Estimated by a model fitted to DFT

| Crystal | Method | Remark | Ideal work of separation [J/m²] |
|---|---|---|---|
| Al(110)/CaCd$_{2}$Sb$_{2}$(0001) interface | ML-predicted r2SCAN+rVV10 | this method failed a lab check: work of separation | 0.92 |
| Cu(100)/LaNbO$_{4}$(110) interface | ML-predicted r2SCAN+rVV10 | this method failed a lab check: work of separation | 0.88 |